Estimates, from a fitted model

# ML-estimated Debye θ [K]; ML-estimated rigidity modulus [gigapascals]
Ca2TaGe3 = 298 45.5
CsSnPO4 [P21/c] = 233 15.7
CoNdB = 293 38.9
SbPdAu = 179 26.7
Co2GdC2 = 429 93
Mo2.61Re2.39Si3 [I4/mcm] = 373 125
CuLa6Sb15 = 237 31.6
Nb2Ir2Sr = 247 55
Ca0.9Sr0.1Co1.88As2 = 271 43.5
OsGdAs = 274 66
YSi5Co [P4/mmm] = 541 67
As2Cr = 431 83
ScLiSe2 = 302 30.9
Ho6NiSe2 = 205 28.9
CaNaF3 = 465 31.9
NbBaTe2 = 189 23.9